# Machine-learning estimates for real and hypothetical materials (not simulated directly)

We ran ML-r2SCAN on O and Hg on each other's sites in CaHg2O2 (space group R-3m, #166) (charge: 0) and found that its energy to exchange two nearby atoms is 4.61 eV. We ran ML-r2SCAN+rVV10 on Au and H on each other's sites in K3AuH4 (space group Pba2, #32) (charge: 0) and found that its energy to exchange two nearby atoms is 1.09 eV. When Hg and Ti on each other's sites in Hg3Ti2 (space group Cmcm) (charge: 0) is calculated with ML-r2SCAN, the energy to exchange two nearby atoms is 1.07 eV. We ran ML-r2SCAN on Ca and Te on each other's sites in Ca5Te4 (space group C2/m) (charge: 0) and found that its energy to exchange two nearby atoms is 5.21 eV. When Bi and O on each other's sites in Ti8OBi2 (space group C2/m, #12) (charge: 0) is calculated with ML-r2SCAN, the energy to exchange two nearby atoms is 2.94 eV. We ran ML-r2SCAN on Pt and Ni on each other's sites in Ni3PtSi2 (space group P4mm, #99) (charge: 0) and found that its energy to exchange two nearby atoms is 0.25 eV. We ran ML-r2SCAN on C and O on each other's sites in SiC2S2O2 (space group Pn-3m) (charge: 0) and found that its energy to exchange two nearby atoms is 3.91 eV. We ran ML-r2SCAN on Ge and Hg on each other's sites in Hg2SnGeP4 (space group I-4) (charge: 0) and found that its energy to exchange two nearby atoms is 0.65 eV. We ran ML-r2SCAN on K and Te on each other's sites in K3BiTe3 (space group P213) (charge: 0) and found that its energy to exchange two nearby atoms is 2.43 eV. When Al and Nb on each other's sites in NbAl10 (space group Fd-3m, #227) (charge: 0) is calculated with ML-r2SCAN, the energy to exchange two nearby atoms is 1.74 eV. We ran ML-r2SCAN on P and V on each other's sites in Ag2VO2(PO4) (space group P-1, #2) (charge: 0) and found that its energy to exchange two nearby atoms is 1.82 eV. We ran ML-r2SCAN+rVV10 on C and S on each other's sites in Ta2CS2 (space group P-3m1, #164) (charge: 0) and found that its energy to exchange two nearby atoms is 4.59 eV. We ran ML-r2SCAN on Si and Mn on each other's sites in LaMnSi3 (space group I4mm) (charge: 0) and found that its energy to exchange two nearby atoms is 1.39 eV. When B and Mn on each other's sites in Mn3B2C (space group P6_3/mmc, #194) (charge: 0) is calculated with ML-r2SCAN, the energy to exchange two nearby atoms is 4.55 eV. We ran ML-r2SCAN on Sn and Ir on each other's sites in LiHfIrSn (space group F-43m, #216) (charge: 0) and found that its energy to exchange two nearby atoms is 3.60 eV. When Fe and Pt on each other's sites in FePt (space group P4/mmm, #123) (charge: 0) is calculated with ML-r2SCAN, the energy to exchange two nearby atoms is 0.93 eV. When Cu and La on each other's sites in LaCuO3 (space group P4/mbm, #127) (charge: 0) is calculated with ML-r2SCAN, the energy to exchange two nearby atoms is 5.33 eV. We ran ML-r2SCAN on La and Y on each other's sites in LaY3 (space group Fm-3m) (charge: 0) and found that its energy to exchange two nearby atoms is -0.05 eV. When Zn and O on each other's sites in Li2Zn5Si5O16 (space group I4_1/amd, #141) (charge: 0) is calculated with ML-r2SCAN+U, the energy to exchange two nearby atoms is 6.98 eV. We ran ML-r2SCAN on B and Cr on each other's sites in TbCrB4 (space group Pbam, #55) (charge: 0) and found that its energy to exchange two nearby atoms is 5.17 eV. We ran ML-r2SCAN on Pt and Rh on each other's sites in Rh3IrPt2 (space group P4/mmm, #123) (charge: 0) and found that its energy to exchange two nearby atoms is 0.03 eV. When Sc and Sb on each other's sites in ScSbN (space group I4/mmm, #139) (charge: 0) is calculated with ML-r2SCAN, the energy to exchange two nearby atoms is 3.13 eV. When Co and Mg on each other's sites in Mg2CoGe (space group F-43m, #216) (charge: 0) is calculated with ML-r2SCAN, the energy to exchange two nearby atoms is 0.44 eV. We ran ML-r2SCAN on Pd and Cu on each other's sites in CuPd2Se3 (space group P-3m1, #164) (charge: 0) and found that its energy to exchange two nearby atoms is 0.67 eV. When Au and Hf on each other's sites in Hf2Au3 (space group P4/nmm, #129) (charge: 0) is calculated with ML-r2SCAN, the energy to exchange two nearby atoms is 2.27 eV. We ran ML-r2SCAN on Au and Zn on each other's sites in AuZn (space group P6_3/mmc, #194) (charge: 0) and found that its energy to exchange two nearby atoms is 0.56 eV. We ran ML-r2SCAN on Ca and Ta on each other's sites in Ca2Ta2O7 (space group Imma, #74) (charge: 0) and found that its energy to exchange two nearby atoms is 2.23 eV. When Ta and In on each other's sites in In3Ta (space group Fm-3m, #225) (charge: 0) is calculated with ML-r2SCAN, the energy to exchange two nearby atoms is 1.56 eV. We ran ML-r2SCAN on P and Te on each other's sites in TiPTe (space group Immm, #71) (charge: 0) and found that its energy to exchange two nearby atoms is 1.17 eV. When Ge and Ti on each other's sites in TiGe2 (space group I-4m2, #119) (charge: 0) is calculated with ML-r2SCAN, the energy to exchange two nearby atoms is 3.31 eV. We ran ML-r2SCAN on Rh and Li on each other's sites in KLiRh2Pb5 (space group I4/mcm, #140) (charge: 0) and found that its energy to exchange two nearby atoms is 0.93 eV. When Mn and Ti on each other's sites in MnTi2TeO7 (space group P-1, #2) (charge: 0) is calculated with ML-r2SCAN+U, the energy to exchange two nearby atoms is 0.77 eV.